Approximate values: calculated results with some random noise added.

For LaOI on BiOCl, approximate r2SCAN+rVV10 with HSE06 band edges gives the electron barrier from the lower sheet into the upper as 2.16 eV.
The approximate r2SCAN+rVV10 with HSE06 band edges value of the electron barrier from the lower sheet into the upper for a SiH/ZrS3 heterobilayer is 2.25 eV.
Question: For a Mo0.75W0.25Te2/PbI2 heterobilayer, what is the electron barrier from the lower sheet into the upper in approximate r2SCAN+rVV10 with HSE06 band edges? Answer: about 0.26 eV.
Approximate r2SCAN+rVV10 with HSE06 band edges electron barrier from the lower sheet into the upper for a MgI2/MoSe2 heterobilayer: 1.2 eV.
The table lists the approximate r2SCAN+rVV10 with HSE06 band edges electron barrier from the lower sheet into the upper for BiOCl on MoSeTe as about -1.64 eV.
The approximate r2SCAN+rVV10 with HSE06 band edges value of the electron barrier from the lower sheet into the upper for CF on Bi2Se3 is 1.58 eV.
Entry for an arsenene/WSi2N4 heterobilayer: approximate r2SCAN+rVV10 with HSE06 band edges electron barrier from the lower sheet into the upper = about -0.3 eV.
Estimated electron barrier from the lower sheet into the upper for a GeBi2Te4/MoSeTe heterobilayer (approximate r2SCAN+rVV10 with HSE06 band edges): about -1.4 eV.
We report the approximate r2SCAN+rVV10 with HSE06 band edges electron barrier from the lower sheet into the upper for a GaS/ZrS3 heterobilayer as about 0.74 eV.
The predicted electron barrier from the lower sheet into the upper for a MoSeTe/ZrSeS heterobilayer (remark: unreliable, as it has next to no gap), using approximate r2SCAN+rVV10 with HSE06 band edges, is about 1.15 eV.
Approximate r2SCAN+rVV10 with HSE06 band edges electron barrier from the lower sheet into the upper for a ZnPS3/PtSSe heterobilayer: about 0.4 eV.
Approximate r2SCAN+rVV10 with HSE06 band edges electron barrier from the lower sheet into the upper for a MoTe2/ZnPS3 heterobilayer: -0.40 eV.
The approximate r2SCAN+rVV10 with HSE06 band edges number for the electron barrier from the lower sheet into the upper of a WSi2N4/HfNCl heterobilayer is about 1.20 eV.
If you need the electron barrier from the lower sheet into the upper for LaOI on phosphorene, approximate r2SCAN+rVV10 with HSE06 band edges gives about 1.7 eV.
With the approximate r2SCAN+rVV10 with HSE06 band edges functional, the electron barrier from the lower sheet into the upper for a Sb2Te3/SbI3 heterobilayer works out to -0.67 eV.
With the approximate r2SCAN+rVV10 with HSE06 band edges functional, the electron barrier from the lower sheet into the upper for a PtTeS/MoSTe heterobilayer (remark: unreliable, as it has next to no gap) works out to about -1.04 eV.
Property: electron barrier from the lower sheet into the upper; system: Mo0.75W0.25Te2 on PtSTe; approximate r2SCAN+rVV10 with HSE06 band edges value: about 0.40 eV.
